* Ba2Mg11Bi2As4Pd15 [#115]: ML-DFT (r2SCAN) elastic constant C13 65 GPa